## CdPtF6 (R-3), (0001) surface, from the bulk band edges
ML-r²SCAN results
ionization energy: 9.08 eV

## (10-14) Al3BC3 surface (No. 161), from the bulk band edges
ML-HSE06 results
ionization energy: 5.09 eV